Estimated by a model fitted to DFT

ML-predicted r²SCAN+rVV10 predicts that the β-W(110)/LaPb₃(100) interface has an interface separation energy of 2.79 J/m^2. ML-predicted r²SCAN+rVV10 predicts that the Nb₄N₅(100)/Co₂B(110) interface has an interface separation energy of 4.02 J/m^2. ML-predicted r²SCAN+rVV10 gives Au(111) on C49-structured HfSi₂(111) (remark: this method has passed no lab check, and failed one on pairs that react) a work of interfacial separation per unit area of 2.29 J/m^2. ML-predicted r²SCAN+rVV10 gives the Sr₂Ge(100)/ScBO₃(101̄1) interface an interface separation energy of 1 J/m^2.